Rough figures, taken from calculations and perturbed at random.

The approximate r²SCAN number for the segregation energy (from the interior of Ge) of Mg in place of Ge or Si at the interface of Ge on Si(001) (0.84×10¹⁴ per cm²) is 0.11 eV.
We consider a substitutional Pb impurity (Ge or Si site) at the Si0.5Ge0.5-on-Si(111) interface (incorporated dose: 1.95x10^14 at/cm2) (remark: the alloy is an ordered stand-in), for which the approximate r²SCAN energy relative to the main interface site (in place of Si, in the third atomic layer of Si) is about 0.00 eV.
With approximate HSE06, the binding energy (positive if they attract) (Fermi level at mid-gap) for O on P's site next to Si on Ga's site in zinc-blende GaP (F-43m) is about 0.17 eV.
Density functional theory with approximate HSE06 puts the binding energy (positive if they attract) (between neutral defects) for the In_Ge-F_i complex in Ge at 0.8 eV.
Property: top of the highest hop in which the guest moves; system: the Ga–vacancy pair moving on the Si sublattice in 4H-SiC (q=-2, unpaired electrons: 3) (remark: The lowest form has the vacancy as far from the guest as the definition allows, so they may repel, and be kept together only by the definition; At the lowest form or the saddle a carrier is only weakly bound, and spreads over much of the supercell; If the spin changes on the way, to 1 unpaired electrons, the barrier in r2SCAN could be as low as 3.64 eV; If the spin changes on the way, to 1 unpaired electrons, the barrier in HSE06 could be as low as 3.52 eV); approximate r²SCAN value: about 3.12 eV.
